Machine-learning estimates for known or invented materials

orthorhombic CdCs2GeTe4 (No. 29) | ML-HSE06 | estimated band gap 1.65 eV
triclinic HgMn2P4O14 (No. 2) | ML-HSE06 | estimated band gap 3.04 eV